Cu4Zn5Si (space group C2/m), (111) surface | ML-RPBE | ΔE_O (RPBE): -0.2 eV
Ga2ReO5 (space group I4/m, #87), (121) slab | ML-r2SCAN | VBM depth below vacuum: 5.8 eV
crystalline ZrAlN2/amorphous ZrO2 interface | ML-r2SCAN (remark: a learned potential made the glass; this method failed a lab check) | effective work function of the metal on the dielectric: 3.5 eV
amorphous DyO1.09N0.27–4H-SiC interface | ML-r2SCAN with hybrid band edges (remark: a learned potential made the glass; this method failed a lab check; 4f levels left out) | conduction band offset (CBO, Dy1O1.09N0.27 relative to 4H-SiC): -0.3 eV